Output of a DFT surrogate for possibly hypothetical materials:

compound & space group & case & functional & remark & result \\
\hline
AgRhBr4 & P21/c, monoclinic & - & ML-r2SCAN & - & cohesive energy 2.80 eV/atom \\
NbCuTe3 & C2/m, monoclinic & - & ML-r2SCAN+rVV10 & - & d ln M/d ln V 2.41 \\
ordered TiSi0.5Ge0.5OF6 & P21, monoclinic & - & ML-r2SCAN+rVV10 & - & energy separation to the next conduction band 0.02 eV \\
AlPd3In2 & P-3m1, trigonal & - & ML-r2SCAN & - & mean sound velocity v_m 2.22 km s⁻¹ \\
Ti5Co & P63/mmc & - & ML-r2SCAN & - & ε_1 at 633 nm -0.7 \\
SrIn8HgTe2As8 & I-4m2, tetragonal & mercury-on-indium antisite defect (HgIn), Δμ at the growth limit of lowest defect ΔH_f & ML-r2SCAN+rVV10 with HSE06 band edges & further charges may be stable & formation energy in the +1 charge state with the Fermi level at the valence band maximum 1.32 eV \\
N9F6CrO3 & P21/m, monoclinic & - & ML-r2SCAN+rVV10 shifted to the HSE06 gap & - & ideal solar cell efficiency η (thickness L = 0.5 μm, direct absorption) 0.4 % \\
AgZn14Ga & Amm2, orthorhombic & - & ML-r2SCAN & - & compressional wave velocity 4.14 km s⁻¹ \\
RbMgSnNbO6 & P4/nmm, tetragonal & - & ML-r2SCAN & - & crystallographic density D_x 5.01 g/cm^3 \\
Ru2GaAlGe & P63/mmc, hexagonal & - & ML-r2SCAN & - & saturation magnetic polarisation J_s 0.028 T \\
Ti2RhIrAs2 & Pm, monoclinic & tellurium-on-arsenic substitution (TeAs), Δμ at the growth limit of lowest defect ΔH_f & ML-r2SCAN with HSE06 band edges & further charges may be stable & formation energy in the +1 charge state with the Fermi level at the valence band maximum -0.38 eV \\
Sc6NiGe2SbP2 & P-62m, hexagonal & - & ML-r2SCAN & - & electronic density of states at the Fermi level N(E_F) 0.453 per eV per atom \\
Cu8Pd4Pt27Au9 & Pm & - & ML-r2SCAN & - & daylight transmission at 10 nm thickness 22.4 % \\
GdTi4V7O28 & P1 & - & ML-r2SCAN & - & highest magnetic moment on any atom 6.8 Bohr magnetons \\
CsGaMo2O8 & C2/c, monoclinic & - & ML-r2SCAN + spin-orbit coupling & - & valence-band spin splitting Δ_v 0.00 meV \\
Ti5Sn3S & P63/mcm, hexagonal & - & ML-r2SCAN & - & cohesive energy 4.73 eV/atom \\